{"compound": "Ba5Te4S", "space_group": "Immm", "system": "300 K", "method": "ML-r2SCAN+rVV10", "50% thermal conductivity accumulation frequency [cm-1]": 40.5}
{"compound": "NbFe2Pd3", "space_group": "P4/mmm", "method": "ML-DFT (r2SCAN)", "net magnetization [μ_B/atom]": 0.001}
{"compound": "lanthanum iridium silicide La2IrSi3", "space_group": "P6/mmm", "method": "ML-DFT (r2SCAN)", "interband ε2 at 0.75 eV": 26.2}
{"compound": "AcCuSe2", "space_group": "P21/c", "system": "Se vacancy, in the growth that favours it most", "method": "ML-r2SCAN with HSE06 band edges", "remark": "further charges may be stable", "formation energy E_f of the defect with charge -1 for a Fermi level at the top of the valence band [eV]": 4.65}